About these data: all values are estimated by a machine-learned model of the named method and are neither calculated nor measured. Some random noise has been added.

ML-estimated HSE06 puts the pair binding energy for a vacancy left by a missing Ge atom and vanadium substituting for Ge side by side in germanium (remark: all defects neutral) at 1.93 eV.
For the Ni interstitial next to the N_i defect in Si (Fd-3m), ML-estimated HSE06 gives the association energy (energy released on pairing, with all species neutral) as about 1.38 eV.
Evaluating the interfacial segregation energy (energy at the preferred interface site, taking the semiconductor interior as zero) for the Ca/Si(110) interface with substitutional In on the Si site (remark: an idealized interface) with ML-estimated r2SCAN gives -1.58 eV.
Density functional theory with ML-estimated HSE06 puts the binding energy for SiC (F-43m) with the Ti_Si substitutional defect sitting right next to a single Mg atom replacing Si (remark: all defects neutral) at about 0.45 eV.
Going by ML-estimated HSE06, the defect-pair binding energy for the Be_Ge substitutional defect adjacent to one Ca atom in place of a host Ge atom in Ge (remark: all defects neutral) should be 1.8 eV.
For an interface between TiGe2 (C54) and Si(111) containing the Cl interstitial (remark: an idealized interface), the ML-estimated r2SCAN solute segregation energy (energy with the dopant at its preferred interface site less that with it in the semiconductor) is -2.0 eV.
When an interface between WIr and SiGe(001) containing an interstitial vanadium atom (remark: an idealized interface) is treated with ML-estimated r2SCAN, the best-site segregation energy is -1.98 eV.
When Zr at an interstitial site at the interface of Y5Si3 (Mn5Si3 type) on Ge(001) (remark: an idealized interface) is treated with ML-estimated r2SCAN, the bulk-to-interface transfer energy (dopant energy at the best interface site minus that in the semiconductor) is about -3.15 eV.
The value we adopt for the ML-estimated r2SCAN energy of segregation (dopant at the optimal interface site minus dopant in the semiconductor) of N at an interstitial site at the junction of Sc5Si3 and Si(111) (remark: an idealized interface) is -2.1 eV.
Property: interface segregation energy; system: the Ge_Si substitutional defect at the buried interface of NiSi2-covered Si(110) (remark: an idealized interface); ML-estimated r2SCAN value: about 0.0 eV.
The defect-defect binding energy for the nearest-neighbour configuration of an interstitial Fe atom and the Au interstitial in SiGe, ordered as zinc blende (the real alloy is random) (remark: all defects neutral), according to ML-estimated HSE06, is about 0.9 eV.
The table lists the ML-estimated HSE06 defect-defect binding energy for a defect pair in SiGe, ordered as zinc blende (the real alloy is random) with the Zn-on-Si substitution next to Zn substituting for Si (remark: all defects neutral) as 0.47 eV.
If you need the binding energy (energy released when two neutral defects form a neutral pair) for the nearest-neighbour configuration of S substituting for Te and Ge on the Zn sublattice in zinc-blende ZnTe, ML-estimated HSE06 gives about 0.7 eV.
If you need the defect binding energy (pair and separate parts all uncharged, positive means bound) for the O_i defect with substitutional Sn as its nearest neighbour in Ge (Fd-3m), ML-estimated HSE06 gives 0.2 eV.
In the case of As occupying one Ge site sitting between the Sr film and the Ge(001) surface (remark: an idealized interface), the segregation energy (dopant energy at the best interface site minus that inside the semiconductor) from ML-estimated r2SCAN is -1.7 eV.
